ML estimates for known or invented materials (not calculations)

- NaSbO3/Ba0.5Ca0.5TiO3 heterojunction (substrate: Ba0.5Sr0.5Sn0.25Ge0.75O3(001)): an ML model of a dielectric-dependent hybrid + SOC (remark: this method failed a lab check) conduction band discontinuity ΔEc (positive if higher in Ba0.5Ca0.5TiO3) 1.03 eV
- LaInO3/SrZrO3 heterojunction (substrate: PbHf0.75Sn0.25O3(001)): an ML model of a dielectric-dependent hybrid + SOC (remark: this method failed a lab check) conduction band discontinuity ΔEc (positive if higher in SrZrO3) 0.41 eV
- β-(Al0.75In0.25)2O3/β-(Al0.25Ga0.75)2O3 heterojunction (substrate: β-Al1.5In0.5O3(−201)): an ML model of a dielectric-dependent hybrid + SOC (remark: this method failed a lab check) conduction band discontinuity ΔEc (positive if higher in β-Al0.5Ga1.5O3) -0.69 eV
- β-Al0.75In0.25GaO3/β-Al0.5In0.5GaO3 heterojunction (substrate: β-Al0.5In0.5GaO3(010)): an ML model of a dielectric-dependent hybrid + SOC (remark: this method failed a lab check) conduction band discontinuity ΔEc (positive if higher in β-Al0.5In0.5GaO3) -0.52 eV